crystal & symmetry & functional & remark & top optical phonon [cm-1] \\
\hline
ScSeF & P6$_3$/mmc & ML-r²SCAN & without LO-TO splitting & 429 \\